Estimates from a network trained on simulations for real and hypothetical materials.

At the ML-DFT (r2SCAN) level, CaCo5Si3 (Cmcm) shows an interband ε2 averaged over 800–2500 nm of 40.